Machine-learning estimates, not calculations

Task: estimate the ML-estimated HSE06 result for F on Se's site next to interstitial H in bulk 2H-WSe2 (remark: shallow levels aren't counted).
Answer: energy of the +2/+1 transition above the valence band top 0.44 eV

Task: estimate the ML-estimated HSE06 result for the 1NN complex of substitutional Mg on the Ga site with Te substituting for O in β-Ga2O3 (remark: shallow levels aren't counted).
Answer: transition level below conduction band (+3/+1) 2.81 eV

Task: estimate the ML-estimated r2SCAN result for Ta(i) in the 0 charge state in SiC (space group F-43m) (3C).
Answer: migration barrier 1.56 eV

Task: estimate the estimated HSE06 result for the Li_Hf-Sc_Hf pair in monoclinic HfO2.
Answer: charge-conserving binding energy for Li_Hf(+1) + Sc_Hf(-1) → Li_Hf–Sc_Hf(0) 0.74 eV

Task: estimate the ML-HSE06 result for a complex of the Fe_i defect and O on the Te sublattice at nearest-neighbour separation in zinc-blende CdTe (space group F-43m).
Answer: binding energy associated with O_Te(0) + Fe_i(+2) → O_Te–Fe_i(+2) 0.26 eV

Q: What does ML-HSE06 give for the In vacancy and K at an interstitial site on neighbouring sites in bixbyite In2O3 (remark: shallow levels aren't counted)?
A: The position of the +1/-2 level above the VBM is 1.63 eV.

Task: estimate the ML-estimated HSE06 result for a complex of Be replacing a Zr atom and C at an O site in monoclinic ZrO2 (remark: shallow levels aren't counted).
Answer: transition level above valence band (+2/0) 3.57 eV

Task: estimate the surrogate HSE06 result for K in place of one Ga atom next to O substituting for N in hexagonal GaN.
Answer: binding energy of the complex formed via K_Ga(-1) + O_N(+1) → K_Ga–O_N(0) 1.65 eV

Q: What does ML-predicted r2SCAN give for the +3 state of Sb on interstitial sites in Sc2O3 (space group Ia-3) (bixbyite)?
A: The long-range migration barrier is 1.85 eV.

Q: What does ML-predicted HSE06 give for the Ta_Y-Cu_i complex in cubic Y2O3?
A: The neutral-state association energy is 1.31 eV.

Task: estimate the ML-HSE06 result for a nearest-neighbor pair of a F atom at an interstitial site and a S atom occupying a Si site in c-Si.
Answer: charge-neutral pair binding energy 1.86 eV

Q: What does surrogate HSE06 give for the nearest-neighbour pair of the Fe_In substitutional defect and K substituting for In in zinc-blende InP (space group F-43m)?
A: The binding energy of the +1 complex is 0.54 eV.